Read every value below as a machine-learned estimate of what the stated method would give, not as a calculation or measurement. Some random noise has been added.

Estimated binding energy (drop in energy from two distant neutral defects to one neutral pair) for Ni occupying one Ca site and an interstitial Pt atom in adjacent positions in the fluorite CaF2 lattice (ML-HSE06): 3.9 eV.
The ML-HSE06 result for the binding energy (drop in energy from two distant neutral defects to one neutral pair) of a complex of Na on the Sc sublattice and a single C atom replacing Sc at nearest-neighbour separation in bixbyite Sc2O3 is 4.5 eV.
This section concerns In at a site normally held by Si at the boundary between Si(001) and a film of Ti2Pd3 (remark: an idealized interface), whose segregation energy in ML-r2SCAN is -1.7 eV.
Applied to the interface between Tl(0001) and TaC(001) (rock salt structure) containing O at a coverage of 3/4 ML (remark: this method has passed no lab check, and failed one on pairs that react), ML-r2SCAN+rVV10 gives the work of separation (relaxed, with the impurity staying on whichever surface gives the lower energy) as 1.71 J/m².
Applied to a pair of adjacent defects in SiGe, ordered as zinc blende (the real alloy is random) comprising Mn at an interstitial site and Br occupying one Si site, ML-HSE06 gives the neutral binding energy (referenced to the two isolated neutral defects, positive if pairing is favoured) as about 1.7 eV.
ML-HSE06 predicts the incremental interstitial binding energy for interstitial Pt held at a complex of one vacancy and one Be on adjoining lattice sites in silicon (remark: all defects neutral) to be 4.9 eV.
